Approximate values from a learned model (not calculations).

Compound  Functional  Remark  Work of separation [J m⁻²]
Pd(001) bonded to diamond-structured C(110)  ML-r2SCAN+rVV10  this method failed a lab check  4.36
Ni(001) bonded to B-ended VB₂(0001)  ML-r2SCAN+rVV10  this method failed a lab check  5.02
CuZn(110) bonded to Pd-ended PdCoO₂(0001)  ML-r2SCAN+rVV10  this method failed a lab check  4.42
Re(0001) bonded to ZnGa₂O₄(001)  ML-r2SCAN+rVV10  this method failed a lab check  1.42
Ir(111) bonded to ZnF₂(100)  ML-r2SCAN+rVV10  this method failed a lab check  0.68
CuPd(110) on WB(110) (α-MoB structure)  ML-r2SCAN+rVV10  this method failed a lab check  3.66
Na(110) bonded to CaMoO₄(001)  ML-r2SCAN+rVV10  this method failed a lab check  0.64
Co(0001) bonded to W₂C(101)  ML-r2SCAN+rVV10  this method failed a lab check  4.16
Ir(111) bonded to HfGeO₄(112)  ML-r2SCAN+rVV10  this method failed a lab check  1.81
Fe(110) on C(111) (diamond structure)  ML-r2SCAN+rVV10  this method failed a lab check  2.51
Ag(111) on Nb2O5(110) (B-type pentoxide structure)  ML-r2SCAN+rVV10  this method failed a lab check  0.74
Ga(010) bonded to MgTiO₃(0001)  ML-r2SCAN+rVV10  this method failed a lab check  0.64
Al(001) bonded to YF₃(010)  ML-r2SCAN+rVV10  this method failed a lab check  0.23
Al₃Sc(111) bonded to MgF₂(101)  ML-r2SCAN+rVV10  this method failed a lab check  0.55
Mo(110) on La2SiO5(−101) (X1 oxyorthosilicate structure)  ML-r2SCAN+rVV10  this method failed a lab check  1.38
CuAu(101) bonded to SnO₂(110)  ML-r2SCAN+rVV10  this method failed a lab check  1.35